Approximate values: calculated results with some random noise added.

Here the band offset CBM(BeTe) − CBM(KLaS2) for BeTe(110) on KLaS2(10-14) is given by approximate r²SCAN+rVV10 with HSE06 band edges as about -0.2 eV.
The approximate r²SCAN+rVV10 with HSE06 band edges value of the band offset CBM(Ba3SiO5) − CBM(InGaSb2) for Ba3SiO5(110) on InGaSb2(100) [zincblende (110)] is about 1.94 eV.
With the approximate r²SCAN+rVV10 with HSE06 band edges functional, the band offset CBM(Lu2O3) − CBM(PbS) for Lu2O3(110) on PbS(110) works out to about 2.7 eV.
With exchange and correlation described by approximate r²SCAN+rVV10 with HSE06 band edges, the band offset CBM(GdScO3) − CBM(B6O) for GdScO3(110) on B6O(01-12) (remark: 4f levels left out) is 1.1 eV.
For Ba3Nb2O8(0001) on Al4C3(0001), the approximate r²SCAN+rVV10 with HSE06 band edges band offset CBM(Ba3Nb2O8) − CBM(Al4C3) is -0.14 eV.
The entry for Sr2NI(0001) on Ca4As2O(101) records the approximate r²SCAN+rVV10 with HSE06 band edges band offset CBM(Sr2NI) − CBM(Ca4As2O) as -0.47 eV.
The predicted band offset CBM(AlAs) − CBM(Na3OCl) for AlAs(110) on Na3OCl(100), using approximate r²SCAN+rVV10 with HSE06 band edges, is -0.60 eV.
Our approximate r²SCAN+rVV10 with HSE06 band edges estimate of the band offset CBM(LuVO4) − CBM(GaS) for I41/amd LuVO4(100) on P63/mmc GaS(0001) is about -0.28 eV.
Approximate r²SCAN+rVV10 with HSE06 band edges puts the band offset CBM(InGa3N4) − CBM(Cu2CdSnS4) for InGa3N4(010) [wurtzite (11-20)] on Cu2CdSnS4(001) at about 1.27 eV.
Modelling La2Hf2O7(110) on LaP(100) with approximate r²SCAN+rVV10 with HSE06 band edges, one finds that the band offset CBM(La2Hf2O7) − CBM(LaP) is 2.93 eV.
The approximate r²SCAN+rVV10 with HSE06 band edges number for the band offset CBM(Cu3TaTe4) − CBM(LaSF) of Cu3TaTe4(100) on LaSF(001) is about 1.00 eV.
